Estimated by a model fitted to DFT

We ran ML-estimated r2SCAN+rVV10 on a film of Sr(10-10) on Hf3Al3C5(0001) and found that its separation work is 1.6 J/m2.
When a Ru(0001) coating on AlPO4(10−12) (berlinite structure) is calculated with ML-estimated r2SCAN+rVV10 (remark: this method failed a lab check: a work of adhesion's change between two substrates), the ideal work of separation (W_sep) is 1 J/m2.